Surrogate-model predictions

hexagonal Ru(10-10) covered by hexagonal TaSi2(10-10) by estimated r2SCAN+rVV10 -> W_sep 4.78 J/m²